# Approximate values from a learned model for real and hypothetical materials

formula & space group & case & theory & remark & result \\
\hline
amorphous Si87Mg6Sr7 oxynitride with 14% N & - & - & an ML model of a learned potential & - & density 2.6 g/cm³ \\
LiSi2BO6 & C2, #5 & (11-1) face & ML-RPBE & - & adsorption energy of H by RPBE 0.8 eV \\
Hf10Ge7 & P-31m, #162 & - & ML-r2SCAN & - & shear modulus 85 GPa \\
BaAgTeF & P4/nmm, #129 & K at the Ba position, under the most favorable growth conditions for the defect & ML-r²SCAN+rVV10 with HSE06 band edges & further charges may be stable & formation energy with Fermi level in mid gap -0.7 eV \\
Si11As7 & P2/m, #10 & - & ML-r²SCAN+U and HSE06 & - & static dielectric constant 9 \\
Ac6Ta2AlRh3O24 & P-3 & - & ML-r2SCAN & - & mean electron effective mass 8 m_e \\
La3AlSe6 & Cmc21, #36 & (110) face & ML-r²SCAN+rVV10 & - & ionization energy 5.1 eV \\
bcc Mo (110)/hexagonal ZnO (10-10) & - & - & ML-r²SCAN+rVV10 & this method failed a lab check & work of separation 2.4 J/m² \\
Sr3Ca3Ce2Th4P12 & P-1, #2 & - & ML-r²SCAN+rVV10 & - & static dielectric constant 30 \\
a-Si0.54Al0.25B0.12Ge0.09O1.815 & - & - & ML-r²SCAN with HSE06's shift & a learned potential made the glass; this method failed a lab check & estimated Tauc gap 5.9 eV \\
BaPr2NiO5 & Immm, #71 & - & ML-r²SCAN+U & without LO-TO splitting & highest zone-center phonon frequency 712 cm-1 \\
amorphous Si47Al31B22 oxynitride with 67% N & - & - & ML-r²SCAN+rVV10 & a learned potential made the glass & Young's modulus 184 GPa \\
P-3m1 La2O2S(0001) on Cm ScAl3N4(010) [wurtzite (11-20)] & - & - & ML-r²SCAN+rVV10 with HSE06 band edges & - & valence offset (film less substrate) -0.4 eV \\
a-Ga7Ge15Sb8Te70 & - & - & ML-HSE06 & a learned potential made the glass & estimated gap without tail states 1.2 eV \\
corundum-type Ga2O3 (01−12) covered by Li (110) & - & - & ML-r²SCAN+rVV10 & this method failed a lab check & work of separation 2.3 J/m² \\
amorphous Se54Zn26Ga20 oxide & - & - & ML-r²SCAN+rVV10 & a learned potential made the glass & formation energy -1.4 eV/atom \\
ZnF2 (100) covered by Zn (0001) & - & - & ML-r²SCAN+rVV10 & this method failed a lab check & work of separation 0.3 J/m² \\
Ti2NiN & R-3m, #166 & - & ML-r2SCAN & - & formation energy -1.1 eV/atom \\
Sb2TeSeS & P-3c1, #165 & - & ML-r²SCAN+rVV10 & - & mean lattice thermal conductivity with one isotope of each element at 300 K by the Boltzmann equation in r2SCAN 1.2 W/(m K) \\
Ni(OH)2·H2O & P1, #1 & - & ML-r2SCAN & - & static dielectric constant 6.1 \\
ZrIr2 on Cd2SeTe(001) & - & - & ML-r²SCAN with HSE06 band edges & this method failed a lab check & electron barrier 0.0 eV \\
amorphous Ta0.6Ge0.4O2.3 on GaN & - & - & ML-r²SCAN with hybrid band edges & a learned potential made the glass; this method failed a lab check & electron barrier 1.5 eV \\
β-Al0.5Ga1.5O3/β-Al1.5In0.5O3 heterostructure on β-Al0.75In0.5Ga0.75O3(−201) & - & - & an ML model of a dielectric-dependent hybrid with spin–orbit coupling & this method failed a lab check & electron barrier from the first layer into the second 0.7 eV \\
SrMnSi & P4/nmm & Mn and Si on each other's sites, charge: 0 & ML-r2SCAN & - & energy to exchange two nearby atoms 3.0 eV \\